# Output of a DFT surrogate for materials that may not exist

* tetragonal Ti6V3Co4Sn3Rh2 (P4/mmm), (100)-oriented surface: ML-r2SCAN meta-GGA E_surf 2.04 J m-2
* Rh(111) on VB(111) (CrB structure): ML-r2SCAN+rVV10 (remark: this method failed a lab check) interfacial cleavage energy 5.27 J m-2
* monoclinic K2Li2NpTe4 (C2/m): ML-r2SCAN and r2SCAN+rVV10 static dielectric constant 10.9
* Fe63B22Y15 glass: ML-r2SCAN meta-GGA (remark: a learned potential made the glass; the modulus is about 15% above a fully relaxed glass's) elastic modulus 119 GPa